A machine-learned model estimated all of the following values to approximate the stated functional; they are not calculations or measurements. Some random noise has been added.

Property: interfacial work of separation; system: K(110) on TiSi(001) (FeB structure) with 1.43 ML of Cl between them (remark: not checked against measurements); estimated r2SCAN value: about 0.71 J/m2.
We consider hexagonal La2O3 containing Ca occupying one La site and C at a site normally held by O as nearest neighbours, for which the estimated HSE06 neutral complex binding energy is about 0.6 eV.
Here the pair binding strength (energy by which the neutral pair lies below its separate neutral constituents) for an interstitial Al atom in the first coordination shell of the Li-on-Si substitution in Si is given by estimated HSE06 as 4.4 eV.
This section concerns the interface between Pd(001) and baddeleyite-type ZrO2(-111) containing C at 10.1 atoms per nm² (remark: this method failed a lab check: a work of adhesion's change between two substrates), whose impurity-modified work of separation in estimated r2SCAN+rVV10 is 0.8 J/m².
The defect-pair binding energy (all species neutral, positive for attraction) obtained with estimated HSE06 for a defect pair in bulk 2H-WS2 with substitutional As on the W site next to one Mn atom in an interstitial position is about 1.91 eV.
The estimated HSE06 functional places the neutral-pair binding energy (positive when the pair is more stable than its separate neutral parts) for HfSiO4 (I41/amd) with the H_O substitutional defect sitting right next to the Na interstitial at 2.9 eV.
